{"formula": "HfRu(110) [Pm-3m] covered by PdCoO2(01-12) [R-3m]", "xc": "ML-r2SCAN+rVV10", "remark": "this method failed a lab check", "work of separation [J/m²]": 3.74}
{"formula": "Ca2Nb2O7(110) [Fd-3m] covered by MgBr2(0001) [P-3m1]", "xc": "ML-r2SCAN+rVV10", "remark": "this method failed a lab check", "work of separation [J/m²]": 0.19}
{"formula": "BN(100) [F-43m] covered by Sn(100) [I41/amd]", "xc": "ML-r2SCAN+rVV10", "remark": "this method failed a lab check", "work of separation [J/m²]": 1.41}
{"formula": "InP(110) [F-43m] covered by SrGa4O7(001) [C2/c]", "xc": "ML-r2SCAN+rVV10", "remark": "this method failed a lab check", "work of separation [J/m²]": 1.20}
{"formula": "Ba3P2O8(0001) [R-3m] covered by Mo3Si(111) [Pm-3n]", "xc": "ML-r2SCAN+rVV10", "remark": "this method failed a lab check", "work of separation [J/m²]": 1.06}
{"formula": "ZrRu(110) [Pm-3m] covered by Cu2HgSiTe4(001) [I-42m]", "xc": "ML-r2SCAN+rVV10", "remark": "this method failed a lab check", "work of separation [J/m²]": 2.18}
{"formula": "P63/mmc WB2(0001) on Pnma CaZrO3(010)", "xc": "ML-r2SCAN+rVV10", "remark": "this method failed a lab check", "work of separation [J/m²]": 2.20}
{"formula": "SnS(100) [Pnma] covered by Cu3TaSe4(110) [P-43m]", "xc": "ML-r2SCAN+rVV10", "remark": "this method failed a lab check", "work of separation [J/m²]": 0.54}